# A fitted model's guesses (not first-principles results)

We ran ML-r2SCAN on Ta6CuAl2 [P-62m] and found that its predicted band gap is 0.00 eV.
We ran ML-r2SCAN on the (011) surface of LaSc17Ir6O36 [P1] and found that its E_vac − E_VBM is 4.52 eV.
We ran ML-r2SCAN on the interface between ZrH and ZnO(0001) and found that its interface energy is -5.16 J/m².
When SrRuRhSe2 [R3m] is calculated with ML-r2SCAN, the G-modulus is 35.2 GPa.